Surrogate-model predictions

HoTe (100)/LaOS (201) was studied in estimated r²SCAN+rVV10 (remark: this method failed a lab check: work of separation), where its W_sep equals 1.17 J/m2.